Machine-learning estimates for materials that may not exist

- Sr3ZrCrRe3B8P16 [R3m]: ML-DFT-HSE06 energy of formation -0.62 eV/atom
- Sc7TiVGe4C2 [P2_12_12_1]: ML-DFT-r2SCAN energy of formation -0.80 eV/atom
- RbNdTe2 [R-3m]: ML-r2SCAN+rVV10 energy of formation -1.68 eV/atom
- Ca2RuIrSi2 [P63/mmc]: ML-r2SCAN+rVV10 energy of formation -0.72 eV/atom
- Y10Al2Zn3Rh10 [R-3m]: ML-DFT-PBEsol energy of formation -0.76 eV/atom
- In4Ga2Bi [I4/mmm]: ML-r2SCAN+rVV10 energy of formation 0.10 eV/atom
- Ba2PtO4 [Pbam]: ML-r2SCANh energy of formation -2.00 eV/atom
- ordered Ga0.5Al0.5Te [P-1]: ML-r2SCAN+rVV10 energy of formation -0.41 eV/atom
- Ni6ZrGe [P4/mmm]: ML-DFT-r2SCAN energy of formation -0.33 eV/atom
- LaYSc2O6 [P4_2mc]: ML-DFT-r2SCAN energy of formation -3.80 eV/atom
- Zn4CuHg3Se8 [Imm2]: ML-r2SCAN+rVV10 energy of formation -0.48 eV/atom
- W8Sb16O47Se [P1]: ML-r2SCAN+U energy of formation -1.74 eV/atom